Estimated by a model fitted to DFT

ML-predicted r2SCAN+rVV10 run on delafossite PtCoO2(01-12) on a hexagonal BN(0001) substrate (remark: this method failed a lab check: work of separation) finished: work of separation = 0.4 J/m2
ML-predicted r2SCAN+rVV10 run on B1 TbTe(100) on a chalcopyrite-type CuPN2(101) substrate (remark: this method failed a lab check: work of separation) finished: work of separation = 2.5 J/m2
ML-predicted r2SCAN+rVV10 run on P63/mmc Nb2AlC(0001) on I41/a SrZnF4(101) (remark: this method failed a lab check: work of separation) finished: work of separation = 2 J/m2
ML-predicted r2SCAN+rVV10 run on B1 NdS(100) on a cubic SrTiO3(110) substrate (remark: this method failed a lab check: work of separation) finished: work of separation = 1.3 J/m2
ML-predicted r2SCAN+rVV10 run on zircon-type ZrSiO4(100) on a tetragonal CuGaS2(101) substrate finished: work of separation = 0.6 J/m2
ML-predicted r2SCAN+rVV10 run on H-phase Ti2AlN(0001) on a trigonal Sm2O2Se(01-11) substrate (remark: this method failed a lab check: work of separation) finished: work of separation = 2.7 J/m2
ML-predicted r2SCAN+rVV10 run on F-43m InP(110) on I-42d CuGaSe2(101) finished: work of separation = 0.7 J/m2
ML-predicted r2SCAN+rVV10 run on face-centered cubic Pt(100) on an orthorhombic Sc2Se3(001) substrate (remark: this method failed a lab check: work of separation) finished: work of separation = 1.8 J/m2
ML-predicted r2SCAN+rVV10 run on cubic YZn(111) on an orthorhombic Ti3B4(001) substrate finished: work of separation = 2.6 J/m2
ML-predicted r2SCAN+rVV10 run on orthorhombic YGe(111) on a β-Li3Sb(100) substrate (remark: this method failed a lab check: work of separation) finished: work of separation = 1.2 J/m2
ML-predicted r2SCAN+rVV10 run on hexagonal ZrNi3(0001) on a β-Ta2N(0001) substrate finished: work of separation = 5 J/m2
ML-predicted r2SCAN+rVV10 run on cubic ScPt3(110) on a cubic MgAu(110) substrate finished: work of separation = 3.3 J/m2
ML-predicted r2SCAN+rVV10 run on hexagonal Pt2B(0001) on a tetragonal Sn(101) substrate finished: work of separation = 2.7 J/m2
ML-predicted r2SCAN+rVV10 run on cubic GaN(110) on an orthorhombic CdP2(100) substrate finished: work of separation = 0.8 J/m2
ML-predicted r2SCAN+rVV10 run on Cu3Au-type VIr3(100) on a tetragonal ZnGeP2(100) substrate (remark: this method failed a lab check: work of separation) finished: work of separation = 3.6 J/m2
ML-predicted r2SCAN+rVV10 run on normal spinel MgIn2S4(100) on a cubic Ar(100) substrate finished: work of separation = 0.1 J/m2
ML-predicted r2SCAN+rVV10 run on I4/mcm CoSn2(100) on Cmcm FeAl6(001) finished: work of separation = 2.1 J/m2
ML-predicted r2SCAN+rVV10 run on pyrochlore Bi2Ru2O7(110) on a cubic FeRh(110) substrate finished: work of separation = 3 J/m2
ML-predicted r2SCAN+rVV10 run on I4/mmm La2BiO2(103) on Pm-3m TlBr(110) (remark: this method failed a lab check: work of separation) finished: work of separation = 0.6 J/m2
ML-predicted r2SCAN+rVV10 run on cubic BeSe(110) on a sillenite-type Bi12SiO20(110) substrate finished: work of separation = 1.2 J/m2
ML-predicted r2SCAN+rVV10 run on La2SiO5(100)/Re(0001) interface (remark: this method failed a lab check: a work of adhesion's change between two substrates) finished: work of separation = 1.3 J/m2
ML-predicted r2SCAN+rVV10 run on P-3m1 Ti2O(01-11) on Fm-3m Li2S(111) (remark: this method failed a lab check: work of separation) finished: work of separation = 0.7 J/m2
ML-predicted r2SCAN+rVV10 run on cubic GeTe(110) on a skutterudite IrAs3(110) substrate finished: work of separation = 1.3 J/m2
ML-predicted r2SCAN+rVV10 run on body-centered cubic K(100) on a hexagonal NbN(10-11) substrate finished: work of separation = 0.8 J/m2
ML-predicted r2SCAN+rVV10 run on cubic MgPd(110) on an orthorhombic GeS(100) substrate (remark: this method failed a lab check: work of separation) finished: work of separation = 1.3 J/m2
ML-predicted r2SCAN+rVV10 run on Fm-3m Pd(111) on P-3m1 SrMg2N2(10-11) (remark: this method failed a lab check: work of separation) finished: work of separation = 1.8 J/m2
ML-predicted r2SCAN+rVV10 run on P6222 NbGe2(0001) on P-421m BaSe3(100) (remark: this method failed a lab check: work of separation) finished: work of separation = 1.6 J/m2
ML-predicted r2SCAN+rVV10 run on fcc Cu(100) on a cubic BeS(100) substrate (remark: this method failed a lab check: work of separation) finished: work of separation = 1.4 J/m2
ML-predicted r2SCAN+rVV10 run on Pmmn Ag3Sn(100) on Fm-3m ZrO2(111) (remark: this method failed a lab check: work of separation) finished: work of separation = 0.6 J/m2
ML-predicted r2SCAN+rVV10 run on trigonal TiSe2(0001) on a cubic KCl(100) substrate (remark: this method failed a lab check: work of separation) finished: work of separation = 0.2 J/m2
ML-predicted r2SCAN+rVV10 run on Fm-3m Co(100) on Fd-3m La2Sn2O7(100) (remark: this method failed a lab check: work of separation) finished: work of separation = 1.5 J/m2
ML-predicted r2SCAN+rVV10 run on Fm-3m AcH2(111) on Fm-3m Cs2PbCl6(111) (remark: this method failed a lab check: work of separation) finished: work of separation = 2.6 J/m2